YAgW$_2$O$_8$ in P23; ML-r2SCAN; m$_e$*: 4.4 mₑ
MoBSe$_3$ in Im$\bar{3}$m; ML-r²SCAN, without spin-orbit coupling, over all directions; m$_e$*: 0.52 mₑ
YFe$_7$Mo$_3$O$_{21}$ in C2/m; ML-r²SCAN+U; m$_e$*: 8.0 mₑ
Ag$_2$In$_2$SiTe$_6$ in Cc; ML-r²SCAN+rVV10; m$_e$*: 0.219 mₑ
Rb$_2$KNpO$_4$ in C2/m; ML-r2SCAN; m$_e$*: 13.1 mₑ
Ba2BSb5Rh2O18 in P312; ML-r2SCAN; m$_e$*: 0.56 mₑ
TlEr$_2$Na$_3$S$_5$ in Cmcm; ML-r2SCAN; m$_e$*: 0.78 mₑ
Ca$_2$OS in Pmn2$_1$; ML-r²SCAN+rVV10; m$_e$*: 0.59 mₑ
CaThV$_2$O$_8$ in I$\bar{4}$m2; ML-r2SCAN; m$_e$*: 1.27 mₑ
Na2Li(NH2)3 in P42/m; ML-r2SCAN; m$_e$*: 0.50 mₑ
C12H6F2N2O4Fr in Fdd2; ML-r²SCAN+rVV10; m$_e$*: 8.4 mₑ
KNbO(SO4)2 in Pnma; ML-r2SCAN; m$_e$*: 3.3 mₑ
HgInGaTe2Se2 in P1; ML-r²SCAN+rVV10; m$_e$*: 0.132 mₑ
Na$_2$BaSi$_2$O$_6$ in P2$_1$; ML-r2SCAN; m$_e$*: 0.48 mₑ
KInF4 in Cmcm; ML-r2SCAN; m$_e$*: 0.63 mₑ
AgLaTe$_2$ in P$\bar{3}$m1; ML-r2SCAN; m$_e$*: 0.57 mₑ